compound & symmetry & case & theory & remark & result \\
\hline
(110)-oriented tetragonal calcium indium silicide CaIn$_2$Si$_2$ surface & P4/mbm & - & ML-r2SCAN & - & work function 3.63 eV \\
monoclinic intermetallic Ca$_5$Mo$_2$ & C2/c & - & ML-r2SCAN & - & modulus of elasticity in shear 14.5 GPa \\
melt-quenched amorphous W$_{13.9}$Al$_{7.4}$Sc$_{5.2}$Zr$_{4.3}$O$_{69.2}$ & - & - & ML-r²SCAN+rVV10 & a learned potential made the glass & mass density (ρ) 5.16 g/cm³ \\
AlSb/In$_x$Ga$_{1-x}$N (x = 0.125) interface grown on GaN(10$\bar{1}$0) & - & - & ML-HSE06 + spin-orbit coupling & this method failed a lab check & E$_v$(AlSb) - E$_v$(In$_{0.125}$Ga$_{0.875}$N) 1.49 eV \\
K$_x$Na$_{1-x}$TaO$_3$ (x = 0.5)/CaSnO$_3$ interface grown on CaSnO$_3$(001) & - & - & an ML model of a dielectric-dependent hybrid + spin-orbit coupling & this method failed a lab check & E$_v$(K$_{0.5}$Na$_{0.5}$TaO$_3$) - E$_v$(CaSnO$_3$) 0.57 eV \\
Ba4Sn3O10 & I4/mmm & K on Ba's site & ML-DD-RSH-CAM & further charges may be stable & acceptor level (−1/0) above E$_v$ 1.59 eV \\
tetragonal yttrium magnesium scandium germanide Y$_2$Mg$_6$ScGe$_6$ & I4/mmm & - & ML-r2SCAN & - & room-temperature resistivity 49 uOhm cm \\
SrCdF4 & I41/a & La on Sr's site, in the growth that favours it most & ML-r²SCAN with HSE06 band edges & further charges may be stable & formation energy ΔE$_f$ with the Fermi level at the center of the bandgap -1.57 eV \\
monoclinic Ag$_6$W$_3$O$_8$(TeO$_3$)$_4$ & C2/c & substitutional C on the Te site (C$_{Te}$) & ML-r²SCAN with HSE06 band edges & further charges may be stable & acceptor level (−1/0) above E$_v$ 2.10 eV \\
Th3CdIrI3Cl9 & C2 & - & ML-HSE06 with spin-orbit coupling & - & predicted band gap E$_g$ 1.94 eV \\
largely disordered Y$_3$Ti electrode on a-Al$_2$O$_3$, with 2 interfacial O atoms per nm² & - & - & ML-r2SCAN & a learned potential made the glass; this method failed a lab check & EWF 3.24 eV \\
rhombohedral KLaS$_2$(10$\bar{1}$4)/hexagonal SrPd$_5$(10$\bar{1}$0) stack & - & - & ML-r²SCAN+rVV10 & this method failed a lab check & work of separation (WoS) 1.56 J/m^2 \\